| crystal | space group | case | theory | activation barrier for hopping [eV] |
|---|---|---|---|---|
| MgSb2O6 | C2/m | Mg migration by the vacancy mechanism, charge: 2, path: the easiest | ML-r2SCAN on a learned potential's paths | 2.28 |
| Hf2Fe9Al8 | R-3m | Hf migration by the vacancy mechanism, path: the easiest | ML-r2SCAN on a learned potential's paths | 2.35 |
| Rh12MgAg5 | Immm | Rh migration by the vacancy mechanism, path: the easiest | ML-r2SCAN on a learned potential's paths | 1.46 |
| gadolinium oxide (Gd2O3) | P-421c | V_O migration, ion charge: -2, path: the easiest | ML-HSE06 on a learned potential's paths | 0.47 |
| rubidium tetrachloroplatinate (Rb2PtCl4) | P4/mmm | interstitial Rb (Rb_i) diffusion, ion charge: 1, path: the easiest | ML-r2SCAN+rVV10 on a learned potential's paths | 0.52 |
| Al3AgAs2Te2 | P-4m2 | V_Ag migration, ion charge: 1, path: the easiest | ML-HSE06 on a learned potential's paths | 0.41 |
| GeOSe | Cc | V_O migration, ion charge: -2, path: the easiest | ML-r2SCAN on a learned potential's paths | 0.71 |
| cubic nickel oxide | - | V_O migration, ion charge: -2, path: the easiest | ML-r2SCAN on a learned potential's paths | 2.66 |
| Pb3TiO8 | Immm | V_O migration, ion charge: -2, path: the easiest | ML-r2SCAN on a learned potential's paths | 0.81 |
| Tl3SbS4 | I-42m | V_Tl migration, ion charge: 1, path: the easiest | ML-r2SCAN on a learned potential's paths | 0.42 |
| Bi2OTe2 | P4/nmm | interstitial Bi (Bi_i) diffusion, ion charge: 3, path: the easiest | ML-r2SCAN+rVV10 on a learned potential's paths | 0.87 |
| Ta6In3O11 | P-3m1 | V_In migration, ion charge: 2, path: the easiest | ML-HSE06 on a learned potential's paths | 0.86 |
| lutetium pyrogermanate (Lu2Ge2O7) | Fd-3m | V_Lu migration, ion charge: 3, path: the easiest | ML-HSE06 on a learned potential's paths | 2.67 |
| Ta3Si | Pm-3n | V_Ta migration, path: the easiest | ML-r2SCAN on a learned potential's paths | 0.93 |
| SrSm2O4 | Fd-3m | Sr migration by the interstitial mechanism, charge: 4, path: the easiest | ML-r2SCAN on a learned potential's paths | 0.95 |
| BeSi2O5 | Ccc2 | V_O migration, ion charge: 2, path: the easiest | ML-HSE06 on a learned potential's paths | 1.12 |